Approximate values: calculated results with some random noise added.

Within approximate r2SCAN+rVV10 with HSE06 band edges, the valence band offset ΔEv (positive if lower in Sb2Te2Se) for monolayer Sb2Te2Se stacked on monolayer hafnium trisulfide (remark: this method failed a lab check: barrier for holes) comes to -1.15 eV.
Question: For Bi_N at the Al0.25Ga0.75N/GaN(0001) interface (2.85×10¹⁴ per cm²), what is the segregation energy from bulk Al0.25Ga0.75N in approximate HSE06 hybrid DFT? Answer: about -0.36 eV.
For reference, the approximate r2SCAN meta-GGA grain boundary segregation energy for the lowest-energy site for N in Mo at 750 K is -2.53 eV.
Estimated maximum saddle-point energy of jumps in which the solute moves for diffusion of silicon-site germanium via silicon vacancies in fluorite-type NiSi2 (approximate r2SCAN meta-GGA): about 1.2 eV.
Property: migration barrier Em in the [0 0 1] direction; system: interstitial platinum (Pt_i) diffusion in rutile SnO2 (charge state +2); approximate r2SCAN meta-GGA value: about 1.31 eV.
Note on carbon at the aluminum position paired with zinc at the aluminum position in alpha-Al2O3 (remark: C_Al–Zn_Al(-3) has rearranged away from the named sites; the host may rearrange around C_Al–Zn_Al(-3); C_Al–Zn_Al(-6) has rearranged away from the named sites; the host may rearrange around C_Al–Zn_Al(-6); C_Al–Zn_Al(-6) may not be converged): (3-/6-) transition level above the valence band with approximate HSE06 hybrid DFT is about 6.92 eV.
Method: approximate HSE06 hybrid DFT; property: maximum saddle-point energy of jumps in which the solute moves; structure: Al migration by the vacancy mechanism in SiC (F-43m, 3C, on Si's site, paired with a vacancy of Si, charge -1) (remark: The program warned of excitonic_instability at the lowest form or on the highest hop, so an electronic state may not be the lowest; At the highest saddle the closed shell isn't the lowest electronic state; If the spin changes on the way, to 2 unpaired electrons, the barrier in r2SCAN could be as low as 4.79 eV; If the spin changes on the way, to 2 unpaired electrons, the barrier in HSE06 could be as low as 5.42 eV); value: about 4.91 eV.
If you need the pair binding energy (neutral pair from neutral constituents, > 0 is attractive) for carbon at the oxygen position paired with chlorine at the oxygen position in β-Ga2O3, approximate HSE06 hybrid DFT gives about 0.6 eV.
For the B-terminated aluminum diboride (0001)–tin(100) interface, we find the approximate r2SCAN+rVV10 work of separation W_sep to be about 1.60 J m-2.
The approximate HSE06 hybrid DFT segregation energy from bulk In0.25Ga0.75N for cadmium sitting on gallium or indium sites where the In0.25Ga0.75N layer meets the underlying GaN(0001) (2.85×10¹⁴ per cm²) (remark: a nearly equal site gives another shift) is 0.02 eV.
Method: approximate r2SCAN meta-GGA; property: 3D migration barrier; structure: interstitial beryllium (Be_i) diffusion in zinc-blende GaAs (charge state +2); value: about 0.40 eV.
